Neural-network predictions for possibly hypothetical materials (not simulated directly).

Crystal & Space group & Case & Theory & Result \\
\hline
Ru & P63/mmc & dilute As solute & ML-DFT-r2SCAN & solution energy relative to the elemental solute 0.75 eV \\
orthorhombic LuZn & Cmcm & (111) facet & ML-DFT-r2SCAN & γ_surf 1.26 J/m^2 \\